Machine-learning estimates, not calculations

surrogate r2SCAN+rVV10 predicts that titanium disilicide (001) (Cmcm) on orthorhombic Pd7Se4(010) has a work per unit area to separate the interface into two free surfaces of 3 J/m2.